Estimates from a network trained on simulations for materials that may not exist (not simulated directly):

* V4(BO4)(PO4) (F-43m): ML-r2SCAN+U net magnetization 0.003 T